Calculated results with some random noise added

monoclinic HfO2 [P21/c], one Sn atom in place of a host Hf atom and Sc at a site normally held by Hf side by side by approximate HSE06 → binding energy (positive if they attract) (between neutral defects) 0.31 eV